Estimated by a model fitted to DFT

Calculations on the tetragonal Pt3Ge (101)/hexagonal Tc (0001) interface with ML-predicted r2SCAN+rVV10 yield an ideal work of separation of 4.58 J/m².
Calculations on the hexagonal Sm (0001)/trigonal MgCl2 (0001) interface with ML-predicted r2SCAN+rVV10 (remark: this method failed a lab check: work of separation) yield an ideal work of separation of 0.29 J/m².
Calculations on P6/mmm LaGa2(0001) on P63mc CdSe(0001)B with ML-predicted r2SCAN+rVV10 (remark: this method failed a lab check: work of separation) yield an ideal work of separation of 2.2 J/m².
With ML-predicted r2SCAN+rVV10, we obtain for Y (0001) bonded to HfSiO4 (100) (remark: this method failed a lab check: a work of adhesion's change between two substrates) an ideal work of separation of 1.76 J/m².
Calculations on the hexagonal Mo2GaC (0001)/rhombohedral Bi2Se3 (0001) interface with ML-predicted r2SCAN+rVV10 (remark: this method failed a lab check: work of separation) yield an ideal work of separation of 2.6 J/m².
With ML-predicted r2SCAN+rVV10, we obtain for Fm-3m Pd(111) on Pm-3m BaMoO3(111) an ideal work of separation of 3.73 J/m².
With ML-predicted r2SCAN+rVV10, we obtain for the kagome CoSn (10-10)/orthorhombic NiGe (001) interface an ideal work of separation of 2.95 J/m².
With ML-predicted r2SCAN+rVV10, we obtain for the cubic ScB12 (110)/tetragonal TiSb2 (101) interface an ideal work of separation of 2.19 J/m².
With ML-predicted r2SCAN+rVV10, we obtain for Ce(111) on N-ended MoN(11−20) (δ-MoN structure) (remark: this method has passed no lab check, and failed one on pairs that react) an ideal work of separation of 3.53 J/m².
Calculations on the hexagonal CrSb (10-10)/tetragonal Ga2Te5 (101) interface with ML-predicted r2SCAN+rVV10 (remark: this method failed a lab check: work of separation) yield an ideal work of separation of 0.85 J/m².
Calculations on the cubic SiC2N4 (100)/orthorhombic SrZnO2 (101) interface with ML-predicted r2SCAN+rVV10 yield an ideal work of separation of 0.8 J/m².
With ML-predicted r2SCAN+rVV10, we obtain for P63/mmc PtSn(10-11) on P63/mmc C(0001) an ideal work of separation of 0.53 J/m².
With ML-predicted r2SCAN+rVV10, we obtain for the tetragonal BaNb4O6 (001)/cubic NdSe (100) interface an ideal work of separation of 2.17 J/m².
With ML-predicted r2SCAN+rVV10, we obtain for P21/c MoO2(100) on Im-3m Fe(100) an ideal work of separation of 2.62 J/m².
With ML-predicted r2SCAN+rVV10, we obtain for La(001) on HfSi(210) (FeB structure) (remark: this method has passed no lab check, and failed one on pairs that react) an ideal work of separation of 2.4 J/m².
Calculations on Au(111) on SiC(10−10) (4H structure) with ML-predicted r2SCAN+rVV10 (remark: this method failed its lab check) yield an ideal work of separation of 2.53 J/m².
With ML-predicted r2SCAN+rVV10, we obtain for Fd-3m MgCu2(100) on I4/mmm Sr4P2O(001) (remark: this method failed a lab check: work of separation) an ideal work of separation of 2.02 J/m².
Calculations on the hexagonal SrAg5 (0001)/hexagonal perovskite Ba5Ta4O15 (0001) interface with ML-predicted r2SCAN+rVV10 (remark: this method failed a lab check: work of separation) yield an ideal work of separation of 1.07 J/m².
With ML-predicted r2SCAN+rVV10, we obtain for the rock-salt HgPo (100)/rhombohedral Ni3C (10-14) interface an ideal work of separation of 2.59 J/m².
With ML-predicted r2SCAN+rVV10, we obtain for the orthorhombic Ru5Si3 (010)/α-GaGeTe (0001) interface (remark: this method failed a lab check: work of separation) an ideal work of separation of 0.87 J/m².
With ML-predicted r2SCAN+rVV10, we obtain for the α-AlAsO4 (01-12)/rhombohedral GaF3 (01-12) interface an ideal work of separation of 1.33 J/m².
With ML-predicted r2SCAN+rVV10, we obtain for Ca(111) on Ti2N(110) (anti-rutile structure) (remark: this method has passed no lab check, and failed one on pairs that react) an ideal work of separation of 1.87 J/m².
Calculations on the cubic ScPd3 (100)/cubic IrP3 (100) interface with ML-predicted r2SCAN+rVV10 (remark: this method failed a lab check: work of separation) yield an ideal work of separation of 3.68 J/m².
With ML-predicted r2SCAN+rVV10, we obtain for the hexagonal Cr2AlC (0001)/rhombohedral GaF3 (10-14) interface (remark: this method failed a lab check: work of separation) an ideal work of separation of 1.97 J/m².
Calculations on the trigonal Ge2Sb2Te5 (0001)/triclinic CaGe2O5 (10-1) interface with ML-predicted r2SCAN+rVV10 yield an ideal work of separation of 0.43 J/m².
Calculations on the orthorhombic LaRh (010)/orthorhombic Bi2TeO5 (100) interface with ML-predicted r2SCAN+rVV10 (remark: this method failed a lab check: work of separation) yield an ideal work of separation of 1.02 J/m².
Calculations on the AuCu3-type TmIn3 (111)/hexagonal GaN (0001)B interface with ML-predicted r2SCAN+rVV10 (remark: this method failed a lab check: work of separation) yield an ideal work of separation of 3.05 J/m².
With ML-predicted r2SCAN+rVV10, we obtain for the hcp Os (0001)/cubic K2O (111) interface (remark: this method failed a lab check: work of separation) an ideal work of separation of 0.76 J/m².
With ML-predicted r2SCAN+rVV10, we obtain for the rhombohedral GaF3 (10-14)/orthorhombic ScAlN2 (110) [wurtzite (10-10)] interface an ideal work of separation of 2.78 J/m².
With ML-predicted r2SCAN+rVV10, we obtain for the tetragonal TiAlN2 (001) [rock salt (100)]/cubic NaCl (100) interface (remark: this method failed a lab check: work of separation) an ideal work of separation of 0.5 J/m².
With ML-predicted r2SCAN+rVV10, we obtain for the hcp Os (10-11)/trigonal Ti3O (10-11) interface an ideal work of separation of 5.89 J/m².
With ML-predicted r2SCAN+rVV10, we obtain for the hexagonal TiB2 (10-12)/cubic MgSe (100) interface (remark: this method failed a lab check: work of separation) an ideal work of separation of 1.45 J/m².